According to ML-DFT (r2SCAN), Ta7Rh6B8 (No. 175) has an ε2 at 633 nm of 27. According to ML-DFT (r2SCAN), La3Zn4Ag2Ge2 (No. 35) has a C11 of 120 GPa.